Estimated by a model fitted to DFT

Within surrogate r2SCAN+rVV10, ScGe(001) [Cmcm] deposited on TiAl(001) [P4/mmm] is found to have a separation work of 3.33 J m⁻². CaTi$_{2}$O$_{4}$(001) [Cmcm] deposited on RhSi(100) [P2$_{1}$3] was studied in surrogate r2SCAN+rVV10, where its separation work equals 1.83 J m⁻². Al$_{3}$Sc(111) on top of litharge-type PbO(001) was studied in surrogate r2SCAN+rVV10 (remark: this method failed a lab check: a work of adhesion's change between two substrates), where its ideal work of separation (W$_{sep}$) equals 0.52 J m⁻². Fd-3m LaPt2(111) on P63/mmc Ta2GaC(0001) was studied in surrogate r2SCAN+rVV10, where its separation work equals 3.65 J m⁻².